None of the values below was calculated or measured; each is a machine-learned estimate of what the named method would yield. Some random noise has been added.

In the surrogate HSE06 description of a complex of vanadium at a site normally held by Ge and an extra Ti atom between lattice sites at nearest-neighbour separation in germanium, the complex binding energy (sum of the two neutral formation energies minus that of the neutral pair) is 2.06 eV.
With the surrogate HSE06 functional, the pair binding energy for GaSb (F-43m) containing C occupying one Sb site and the F-on-Sb substitution as nearest neighbours (remark: all defects neutral) works out to about 1.0 eV.
Result for Li at an interstitial site at the boundary between SiGe(001) and a film of Ti (remark: an idealized interface), surrogate r2SCAN level, interfacial segregation energy: -0.43 eV.
The surrogate r2SCAN+rVV10 value of the separation energy per unit area (after relaxation, impurity kept on the side that minimizes the energy) for Si3N4(0001) (α-silicon nitride structure) covered first with C at an areal density of 3.9 nm^-2 and then with Rh(111) (remark: this method failed its lab check) is 2.43 J/m2.
